At the ML-r2SCAN level, BaSr4La7Ni24 (P-31c, #163) shows a density of states at the Fermi energy of 0.60 per eV per atom.